Neural-network predictions for real and hypothetical materials

When V2AlC(0001) [P63/mmc] on top of ScF3(100) [Pm-3m] is calculated with ML-r2SCAN+rVV10 with HSE06 band edges (remark: this method failed a lab check), the n-type SBH is 1.87 eV.
When Ir(111) [Fm-3m] on top of Cu2GeS3(010) [Cc], lattice match 2 is calculated with ML-r2SCAN+rVV10 with HSE06 band edges (remark: this method failed a lab check), the n-type SBH is 0.27 eV.
We ran ML-r2SCAN+rVV10 with HSE06 band edges on Na(110) [Im-3m] on top of Sr2TiO4(001) [I4/mmm] (remark: this method failed a lab check) and found that its n-type SBH is 0.23 eV.
We ran ML-r2SCAN+rVV10 with HSE06 band edges on Sr(10-11) [P63/mmc] on top of InSb(110) [F-43m] (remark: this method failed a lab check) and found that its n-type SBH is -0.24 eV.
When CoSi2(111) [Fm-3m] on top of La2O3(01-11) [P-3m1] is calculated with ML-r2SCAN+rVV10 with HSE06 band edges (remark: this method failed a lab check), the n-type SBH is 1.86 eV.
We ran ML-r2SCAN+rVV10 with HSE06 band edges on Mo2C(101) [Pbcn] on top of SiSe2(100) [Ibam] (remark: this method failed a lab check) and found that its n-type SBH is 0.99 eV.
We ran ML-r2SCAN+rVV10 with HSE06 band edges on Pm-3m LuPd(110) on I-42d AgGaS2(101) (remark: this method failed a lab check) and found that its n-type SBH is 0.51 eV.
We ran ML-r2SCAN+rVV10 with HSE06 band edges on Fm-3m NiSi2(111) on Fm-3m BaF2(111) (remark: this method failed a lab check) and found that its n-type SBH is 2.40 eV.
We ran ML-r2SCAN+rVV10 with HSE06 band edges on YGa2(0001) [P6/mmm] on top of LaAlO3(110) [Pm-3m] (remark: this method failed a lab check) and found that its n-type SBH is 0.45 eV.
We ran ML-r2SCAN+rVV10 with HSE06 band edges on PtSi(100) [Pnma] on top of IrSb3(110) [Im-3] (remark: this method failed a lab check) and found that its n-type SBH is 0.77 eV.
We ran ML-r2SCAN+rVV10 with HSE06 band edges on Cr2AlC(0001) [P63/mmc] on top of GaN(11-20) [P63mc] (remark: this method failed a lab check) and found that its n-type SBH is 0.88 eV.
We ran ML-r2SCAN+rVV10 with HSE06 band edges on TiN(100) [Fm-3m] on top of Ta3N5(001) [Cmcm] (remark: this method failed a lab check) and found that its n-type SBH is 0.18 eV.